Neural-network predictions for possibly hypothetical materials

We ran ML-r2SCAN+U+rVV10 on Pb<sub>4</sub>H<sub>12</sub>N<sub>2</sub>O<sub>10</sub>P<sub>2</sub>V<sub>2</sub> [P2<sub>1</sub>/c] and found that its elastic tensor component C<sub>66</sub> is 19.6 GPa.
We ran ML-DFT-r2SCAN on BaSb2Al2 [P4/nmm] and found that its elastic tensor component C<sub>66</sub> is 24.3 GPa.
We ran ML-r2SCAN+U on Zr<sub>2</sub>LaO<sub>4</sub> [C2/c] and found that its elastic tensor component C<sub>66</sub> is 68.3 GPa.
We ran ML-r2SCAN+rVV10 on Ca<sub>2</sub>PN<sub>3</sub>F<sub>24</sub> [P-1] and found that its elastic tensor component C<sub>66</sub> is 4.9 GPa.
We ran ML-DFT-r2SCAN on MoNbTaHf<sub>2</sub>C<sub>10</sub> [Pmm2] and found that its elastic tensor component C<sub>66</sub> is 206.9 GPa.
We ran ML-DFT-r2SCAN on SnCu<sub>4</sub>As [P4mm] and found that its elastic tensor component C<sub>66</sub> is 27.8 GPa.
We ran ML-DFT-r2SCAN on VNiO<sub>4</sub> [C2/c] and found that its elastic tensor component C<sub>66</sub> is 48.1 GPa.
We ran ML-DFT-r2SCAN on MgFe<sub>4</sub>Ti<sub>3</sub> [P4/mmm] and found that its elastic tensor component C<sub>66</sub> is 56.9 GPa.